Surrogate-model predictions

When the Al_Si–Se_O complex in α-quartz SiO₂ (space group P3₂21) is calculated with estimated hybrid DFT (HSE06), the binding energy (positive if they attract) (Al_Si(0) + Se_O(+2) → Al_Si–Se_O(+2)) is 3.24 eV.
We ran ML-hybrid DFT (HSE06) on the C_Ge–Sb_Ge complex in Ge-I (remark: shallow levels aren't counted) and found that its transition level above valence band (+1/0) is 0.64 eV.
When the In_Si–Beᵢ complex in 4H-SiC (space group P6₃mc) is calculated with ML-estimated hybrid DFT (HSE06), the binding energy (positive if they attract) (Fermi level at the conduction band's bottom) is 0.24 eV.
When the In_Hf–Se_O complex in m-HfO₂ is calculated with ML-estimated hybrid DFT (HSE06), the binding energy (positive if they attract) (Fermi level at the conduction band's bottom) is 0.52 eV.